Machine-learning estimates, not calculations

orthorhombic hafnium dioxide (space group #29), Ca(Hf)-Al(Hf) associate / ML-predicted HSE06 hybrid DFT (remark: shallow levels aren't counted) / (−/3−) CTL above the VBM 1.79 eV